{"formula": "Ru11Mn7Se28O", "sg": "I-4m2, tetragonal", "case": "neutral Se vacancy (VSe), Se-rich growth conditions", "xc": "ML-DFT-r2SCAN", "E_form [eV]": 2.52}
{"formula": "TaZr5C6", "sg": "C2/m, monoclinic", "case": "neutral C vacancy (VC), C-rich growth conditions", "xc": "ML-DFT-r2SCAN", "E_form [eV]": 1.05}
{"formula": "MgPt7", "sg": "Fm-3m, cubic", "case": "neutral Pt vacancy (VPt), Pt-rich growth conditions", "xc": "ML-DFT-r2SCAN", "E_form [eV]": 0.88}
{"formula": "RhAc7Na9F34", "sg": "P-4, tetragonal", "case": "neutral F vacancy (VF), F-rich growth conditions", "xc": "ML-DFT-r2SCAN", "E_form [eV]": 3.13}
{"formula": "AgPdTi", "sg": "P4/nmm, tetragonal", "case": "neutral Ag vacancy (VAg), Ag-rich growth conditions", "xc": "ML-DFT-r2SCAN", "E_form [eV]": 1.09}
{"formula": "Cr10AlSi9Bi20", "sg": "P1, triclinic", "case": "neutral Bi vacancy (VBi), Bi-rich growth conditions", "xc": "ML-DFT-r2SCAN", "E_form [eV]": 0.94}
{"formula": "Al2Cu3Si4", "sg": "Cmcm, orthorhombic", "case": "neutral Al vacancy (VAl), Al-rich growth conditions", "xc": "ML-DFT-r2SCAN", "E_form [eV]": 0.87}
{"formula": "Y2Sn3Ti2", "sg": "Cmcm, orthorhombic", "case": "neutral Ti vacancy (VTi), Ti-rich growth conditions", "xc": "ML-DFT-r2SCAN", "E_form [eV]": 1.55}
{"formula": "Sc5Ir6In", "sg": "P4mm", "case": "neutral Ir vacancy, Ir-rich", "xc": "ML-DFT-r2SCAN", "E_form [eV]": 1.04}
{"formula": "Ni2(SO4)3 (nickelic sulfate)", "sg": "R-3, rhombohedral", "case": "neutral S vacancy (VS), S-rich growth conditions", "xc": "ML-r2SCAN+U", "E_form [eV]": 7.93}
{"formula": "B7GaO12", "sg": "C2/c, monoclinic", "case": "neutral Ga vacancy (VGa), Ga-rich growth conditions", "xc": "ML-DFT-r2SCAN", "E_form [eV]": 10.73}
{"formula": "LuErSm2P4", "sg": "P2/m, monoclinic", "case": "neutral Sm vacancy (VSm), Sm-rich growth conditions", "xc": "ML-DFT-r2SCAN", "E_form [eV]": 7.28}
{"formula": "AuTiSi", "sg": "Pnma, orthorhombic", "case": "neutral Au vacancy (VAu), Au-rich growth conditions", "xc": "ML-DFT-r2SCAN", "E_form [eV]": 0.99}
{"formula": "Sn2ScO6", "sg": "Pnma, orthorhombic", "case": "neutral O vacancy (VO), O-rich growth conditions", "xc": "ML-DFT-r2SCAN", "E_form [eV]": -0.15}
{"formula": "SnNiSc2C", "sg": "P4/mmm, tetragonal", "case": "neutral C vacancy (VC), C-rich growth conditions", "xc": "ML-DFT-r2SCAN", "E_form [eV]": 0.89}
{"formula": "Sn2Hg2Ba", "sg": "I4/mmm, tetragonal", "case": "neutral Sn vacancy (VSn), Sn-rich growth conditions", "xc": "ML-DFT-r2SCAN", "E_form [eV]": 0.60}